Estimates for ideal, clean interfaces

| compound | method | work of interfacial separation [J m⁻²] |
|---|---|---|
| Pn-3m Cu2O(110)/P63/mmc MgMoN2(10-12) interface | ML-estimated r²SCAN+rVV10 | 1.64 |